Values estimated by a neural network for possibly hypothetical materials.

ML-r2SCAN with HSE06's shift gives amorphous Ge0.46Se0.32S0.22 (remark: a learned potential made the glass; this method failed a lab check) an estimated Tauc optical gap of 1.09 eV.

ML-r2SCAN with HSE06's shift gives amorphous Zr0.33Mg0.31Ta0.25Si0.11Ox (remark: a learned potential made the glass; this method failed a lab check) an estimated Tauc optical gap of 5.11 eV.

ML-r2SCAN with HSE06's shift gives amorphous Se0.76Sb0.19In0.05 (remark: a learned potential made the glass; this method failed a lab check) an estimated Tauc optical gap of 1.22 eV.

ML-r2SCAN with HSE06's shift predicts that amorphous Ge0.67Ga0.27Si0.06Ox (remark: a learned potential made the glass; this method failed a lab check) has an estimated Tauc optical gap of 4.24 eV.

ML-r2SCAN with HSE06's shift predicts that amorphous Hf52Ta35Y13 oxynitride with 47% N (remark: a learned potential made the glass; this method failed a lab check) has an estimated Tauc optical gap of 3.23 eV.

ML-r2SCAN with HSE06's shift gives amorphous Al0.56Si0.22Hf0.18La0.04Ox (remark: a learned potential made the glass; this method failed a lab check) an estimated Tauc optical gap of 6.18 eV.

ML-r2SCAN with HSE06's shift gives amorphous Au50Te30Ti20 oxide (remark: a learned potential made the glass; this method failed a lab check) an estimated Tauc optical gap of 3.29 eV.

ML-r2SCAN with HSE06's shift predicts that amorphous Zr0.51Hf0.34Al0.15Ox (remark: a learned potential made the glass; this method failed a lab check) has an estimated Tauc optical gap of 5.24 eV.

ML-r2SCAN with HSE06's shift predicts that amorphous Al61La32Ca7 oxide (remark: a learned potential made the glass; this method failed a lab check) has an estimated Tauc optical gap of 5.87 eV.

ML-r2SCAN with HSE06's shift predicts that amorphous Y43Si33Co24 oxynitride with 20% N (remark: a learned potential made the glass; this method failed a lab check) has an estimated Tauc optical gap of 4.00 eV.

ML-r2SCAN with HSE06's shift predicts that amorphous Al0.49Zr0.32Si0.19Ox (remark: a learned potential made the glass; this method failed a lab check) has an estimated Tauc optical gap of 5.55 eV.

ML-r2SCAN with HSE06's shift predicts that amorphous Sb31As27Se24Te18 (remark: a learned potential made the glass; this method failed a lab check) has an estimated Tauc optical gap of 0.78 eV.

ML-r2SCAN with HSE06's shift predicts that amorphous Zn0.55Hf0.36W0.09Ox (remark: a learned potential made the glass; this method failed a lab check) has an estimated Tauc optical gap of 4.03 eV.

ML-r2SCAN with HSE06's shift gives amorphous Te0.66Se0.3Ge0.04 (remark: a learned potential made the glass; this method failed a lab check) an estimated Tauc optical gap of 0.62 eV.

ML-r2SCAN with HSE06's shift predicts that amorphous Zr73Si14Al13 oxynitride with 25% N (remark: a learned potential made the glass; this method failed a lab check) has an estimated Tauc optical gap of 3.74 eV.

ML-r2SCAN with HSE06's shift gives amorphous Sn21Ge4Se75 (remark: a learned potential made the glass; this method failed a lab check) an estimated Tauc optical gap of 1.23 eV.

ML-r2SCAN with HSE06's shift gives amorphous Al10S12Se69Te9 (remark: a learned potential made the glass; this method failed a lab check) an estimated Tauc optical gap of 1.22 eV.

ML-r2SCAN with HSE06's shift predicts that amorphous Te23In20Se57 (remark: a learned potential made the glass; this method failed a lab check) has an estimated Tauc optical gap of 1.02 eV.

ML-r2SCAN with HSE06's shift gives amorphous W0.55Sr0.45Ox (remark: a learned potential made the glass; this method failed a lab check) an estimated Tauc optical gap of 4.65 eV.

ML-r2SCAN with HSE06's shift predicts that amorphous In67Mo24Ge9 oxide (remark: a learned potential made the glass; this method failed a lab check) has an estimated Tauc optical gap of 3.36 eV.

ML-r2SCAN with HSE06's shift gives amorphous La0.34Nb0.28Ti0.22Ta0.16Ox (remark: a learned potential made the glass; this method failed a lab check) an estimated Tauc optical gap of 4.46 eV.

ML-r2SCAN with HSE06's shift predicts that amorphous Mg0.68Hf0.17Ga0.15Ox (remark: a learned potential made the glass; this method failed a lab check) has an estimated Tauc optical gap of 4.62 eV.

ML-r2SCAN with HSE06's shift gives amorphous Hf0.84Mg0.16Ox (remark: a learned potential made the glass; this method failed a lab check) an estimated Tauc optical gap of 5.54 eV.

ML-r2SCAN with HSE06's shift gives amorphous silicon aluminum boron oxynitride (Si0.51Al0.29B0.2O0.509N0.831) (remark: a learned potential made the glass; this method failed a lab check) an estimated Tauc optical gap of 4.86 eV.